These calculated values have been blurred a little, so none is exact

Task: estimate the approximate HSE06 result for the N–vacancy complex (N_O–V_O) in hexagonal GeO2 (remark: N_O–v_O(0) has rearranged away from the named sites).
Answer: E_bind for (N_O-V_O) (q = 0) formed from N_O (q = 0) + V_O (q = 0) (isolated defects minus complex) 1.31 eV

Q: What does approximate HSE06 give for the In–Cu complex (In_Hf–Cu_i) in monoclinic HfO2?
A: The E_bind for (In_Hf-Cu_i) (q = 0) formed from In_Hf (q = -1) + Cu_i (q = +1) (isolated defects minus complex) is 0.63 eV.

Task: estimate the approximate HSE06 result for the Sn–Zn complex (Sn_Si–Zn_Si) in c-Si (remark: at or just beyond a band edge in HSE06).
Answer: ε(+/0) − E_v -0.04 eV

Task: estimate the approximate HSE06 result for N on Se's site next to Nb on W's site in 2H-WSe2 (space group P63/mmc).
Answer: E_bind for (N_Se-Nb_W) (q = -1) formed from N_Se (q = 0) + Nb_W (q = -1) (isolated defects minus complex) 0.04 eV

Task: estimate the approximate HSE06 result for a substitutional C impurity at the La site in hexagonal La2O3 (remark: C_La can rearrange into a lower defect; the host may rearrange around C_La(+3)).
Answer: E_c − ε(4+/3+) 4.86 eV

Task: estimate the approximate HSE06 result for the Ca–vacancy complex (Ca_Zr–V_O) in monoclinic ZrO2 (space group P21/c, #14) (remark: the host may rearrange around Ca_Zr–v_O(+2); a lower state of Ca_Zr–v_O(+2) may be missing).
Answer: ε(2+/0) − E_v 0.8 eV

Task: estimate the approximate HSE06 result for the vacancy–O complex (V_Ge–O_i) in alpha-Ge.
Answer: E_bind for neutral defects (isolated defects minus complex) 1.29 eV

Task: estimate the approximate HSE06 result for the Mg–Mg complex (Mg_Al–Mg_Al) in theta-Al2O3 (space group C2/m, #12).
Answer: E_bind for (Mg_Al-Mg_Al) (q = -1) formed from Mg_Al (q = -1) + Mg_Al (q = 0) (isolated defects minus complex) -0.37 eV